Compound, Space group, System, Method, Work function Φ [eV]
ZrAs, Cmcm, (110) surface plane, ML-r2SCAN, 4.47